Within ML-r2SCAN shifted to the HSE06 gap, Bi3Ag3SiTe8 (space group P-1) is found to have a refractive index at long wavelengths of 4.58. Within ML-r2SCAN shifted to the HSE06 gap+SOC, Cs5Ce4TlPb4 (space group R-3m) is found to have a refractive index at long wavelengths of 3.61. Within ML-r2SCAN+rVV10 shifted to the HSE06 gap, Al2MgTe2S2 (space group Cccm) is found to have a refractive index at long wavelengths of 2.40. Fe2MoBa3O9 (space group P6_3/mmc) was studied in ML-r2SCAN+U shifted to the HSE06 gap, where its refractive index at long wavelengths equals 2.25. BiCoTeO6 (space group P-31c) was studied in ML-r2SCAN+U shifted to the HSE06 gap, where its refractive index at long wavelengths equals 2.23. C22H32CaN12O10 (space group P-1) was studied in ML-r2SCAN+rVV10 shifted to the HSE06 gap, where its refractive index at long wavelengths equals 1.72. Within ML-r2SCAN+rVV10 shifted to the HSE06 gap, Tl4Na3K7Br14 (space group Pbam) is found to have a refractive index at long wavelengths of 1.83. C11H15NbO2 (space group P21) was studied in ML-r2SCAN+rVV10 shifted to the HSE06 gap, where its refractive index at long wavelengths equals 1.83. Within ML-r2SCAN+U shifted to the HSE06 gap, FeYO3 (space group Pnma) is found to have a refractive index at long wavelengths of 2.18. FeTiS2O8 (space group C2/m) was studied in ML-r2SCAN+U shifted to the HSE06 gap, where its refractive index at long wavelengths equals 1.77. Pb3Rb2I8 (space group C2/m) was studied in ML-r2SCAN+rVV10 shifted to the HSE06 gap, where its refractive index at long wavelengths equals 2.09. HgXe2F10Ge (space group I4/mcm) was studied in ML-r2SCAN+rVV10 shifted to the HSE06 gap, where its refractive index at long wavelengths equals 1.64. Within ML-r2SCAN shifted to the HSE06 gap, Hf3La4O12 (space group P-1) is found to have a refractive index at long wavelengths of 1.99. Within ML-r2SCAN+U shifted to the HSE06 gap, MnLaPO6 (space group C2) is found to have a refractive index at long wavelengths of 2.03. Within ML-r2SCAN shifted to the HSE06 gap+SOC, Rb2N3I (space group P4/mbm) is found to have a refractive index at long wavelengths of 1.76. CdTi2O2N2 (space group P21/c) was studied in ML-r2SCAN shifted to the HSE06 gap, where its refractive index at long wavelengths equals 2.66.